Estimated by a model fitted to DFT

Crystal & Method & W$_{sep}$ [J/m2] \\
\hline
film of tetragonal CuAl$_2$(110) on Cu3Au-type HfIr$_3$(111) & ML-predicted r2SCAN+rVV10 & 4.75 \\